Estimates for ideal, clean interfaces

Crystal & Method & Remark & Result \\
\hline
Pm-3m Sc3InN(110) on Im-3m Na(110) & surrogate r2SCAN+rVV10 & - & work per unit area to separate the interface into two free surfaces 0.87 J/m^2 \\
TmTl(110) (Pm-3m)/cobalt(0001) (P6_3/mmc) interface & surrogate r2SCAN+rVV10 & - & work per unit area to separate the interface into two free surfaces 3.02 J/m^2 \\
nickel monoboride (010) (Cmcm)/nickel subsulfide (10-11) (R32) interface & surrogate r2SCAN+rVV10 & - & work per unit area to separate the interface into two free surfaces 1.96 J/m^2 \\
titanium disilicide (111) (Fddd)/yttrium monosilicide (010) (Cmcm) interface & surrogate r2SCAN+rVV10 & - & work per unit area to separate the interface into two free surfaces 2.16 J/m^2 \\
lead(111) on top of pentatungsten trisilicide (101) & surrogate r2SCAN+rVV10 & this method has passed no lab check, and failed one on pairs that react & reversible work per unit area to separate the interface into two free surfaces 1.82 J/m^2 \\
nickel(II) sulfide (02-21) (R3m)/tantalum diarsenide (20-1) (C2/m) interface & surrogate r2SCAN+rVV10 & - & work per unit area to separate the interface into two free surfaces 1.21 J/m^2 \\
LaRu2(110) (Fd-3m)/lanthanum aluminate (01-12) (R-3c) interface & surrogate r2SCAN+rVV10 & this method failed a lab check: work of separation & work per unit area to separate the interface into two free surfaces 2.01 J/m^2 \\
Fdd2 PtF4(100) on R-3m Bi2Se3(0001) & surrogate r2SCAN+rVV10 & - & work per unit area to separate the interface into two free surfaces 0.43 J/m^2 \\
germanium(100) (Fd-3m)/strontium zirconate (100) (Pm-3m) interface & surrogate r2SCAN+rVV10 & - & work per unit area to separate the interface into two free surfaces 1.79 J/m^2 \\
LiZn(111) (Fd-3m)/potassium(100) (Im-3m) interface & surrogate r2SCAN+rVV10 & - & work per unit area to separate the interface into two free surfaces 0.46 J/m^2 \\
La(111) on NbN(110) (rock salt structure) & surrogate r2SCAN+rVV10 & this method has passed no lab check, and failed one on pairs that react & reversible work per unit area to separate the interface into two free surfaces 3.31 J/m^2 \\
tin dioxide (100) (P4_2/mnm)/molybdenum diselenide (0001) (P6_3/mmc) interface & surrogate r2SCAN+rVV10 & - & work per unit area to separate the interface into two free surfaces 0.33 J/m^2 \\
Pd7Se4(010) (P2_12_12)/praseodymium oxyiodide (001) (P4/nmm) interface & surrogate r2SCAN+rVV10 & this method failed a lab check: work of separation & work per unit area to separate the interface into two free surfaces 0.4 J/m^2 \\
nickel subsulfide (01-12) (R32)/BiTi8O7(010) (Cmmm) interface & surrogate r2SCAN+rVV10 & - & work per unit area to separate the interface into two free surfaces 2 J/m^2 \\
platinum(111) (Fm-3m)/ZrIr3(110) (Pm-3m) interface & surrogate r2SCAN+rVV10 & - & work per unit area to separate the interface into two free surfaces 4.72 J/m^2 \\
lead sulfide (111) (Fm-3m)/silver thiophosphate (010) (Pmn2_1) interface & surrogate r2SCAN+rVV10 & - & work per unit area to separate the interface into two free surfaces 0.29 J/m^2 \\